Rough figures, taken from calculations and perturbed at random

With approximate r2SCAN, we obtain for Hf migration by the interstitial mechanism in BN (P63/mmc) (hexagonal, charge +2, unpaired electrons: 2) a 2D migration barrier in the (0 0 1) plane of 1.39 eV.
With approximate r2SCAN, we obtain for diffusion of interstitial K in bixbyite Y2O3 (q=+1) an E_mig for 3D diffusion of 1.83 eV.
Calculations on diffusion of interstitial Cr in bulk 2H-WS2 (q=+1, unpaired electrons: 5) with approximate HSE06 yield a 2D migration barrier in the (0 0 1) plane of 0.06 eV.
With approximate r2SCAN, we obtain for diffusion of interstitial Cu in orthorhombic Si2N2O (q=0, unpaired electrons: 1) a barrier to migration in the [0 0 1] direction of 0.36 eV.